Estimates, from a fitted model

For each compound: ML-estimated elastic constant C11 [gigapascals]; ML-estimated H_V [gigapascals]
Al<sub>5</sub>Co: 194 5.8
Ba<sub>0.06</sub>Sr<sub>0.94</sub>HfN<sub>2</sub>: 304 13.0
Yb2Zr2O7: 326 13.9
Fe<sub>2</sub>Tl<sub>2</sub>S<sub>3</sub>O<sub>12</sub>: 91 2.96
SeF<sub>6</sub>: 8.9 0.95
Ca<sub>0.99</sub>Cu<sub>0.01</sub>O: 221 6.2
MgP<sub>2</sub>: 76 5.01
BaClBr: 55 0.490